# A fitted model's guesses for possibly hypothetical materials

When MgAu6Al8 in R-3 is calculated with ML-r2SCAN, the reflectance dip wavelength is 637 nm.
We ran ML-r2SCAN on LaNiCu2Ga in Imm2 and found that its reflectance dip wavelength is 524 nm.
When La3SbO2 in P-3m1 is calculated with ML-r2SCAN, the reflectance dip wavelength is 592 nm.
We ran ML-r2SCAN on V2GaCoMo2Cu2 in P-4m2 and found that its reflectance dip wavelength is 497 nm.
When SrAg6O8 in P4/mmm is calculated with ML-r2SCAN, the reflectance dip wavelength is 616 nm.
When Mg8AlPt2 in Immm is calculated with ML-r2SCAN, the reflectance dip wavelength is 639 nm.
We ran ML-r2SCAN on AlTa3S6 in P63/mcm and found that its reflectance dip wavelength is 480 nm.
We ran ML-r2SCAN on Mn2Nb3GaPd4Pt6 in P4/mmm and found that its reflectance dip wavelength is 531 nm.
We ran ML-r2SCAN on Ca4La3ScNiP6 in P-3m1 and found that its reflectance dip wavelength is 552 nm.
When Sc8In6As2PIr3 in R3m is calculated with ML-r2SCAN, the reflectance dip wavelength is 565 nm.
When CaNi10Pd6Pt5 in P63mc is calculated with ML-r2SCAN, the reflectance dip wavelength is 504 nm.
When Au2InSiTe4 in I-4 is calculated with ML-r2SCAN+rVV10, the reflectance dip wavelength is 540 nm.
We ran ML-r2SCAN on Y3Rh2 in R-3 and found that its reflectance dip wavelength is 533 nm.
When Y3Ni5 in P-62m is calculated with ML-r2SCAN, the reflectance dip wavelength is 503 nm.
We ran ML-r2SCAN on Ti6Rh5Cu in Cmmm and found that its reflectance dip wavelength is 522 nm.
When CuNiS4 in P21/c is calculated with ML-r2SCAN, the reflectance dip wavelength is 524 nm.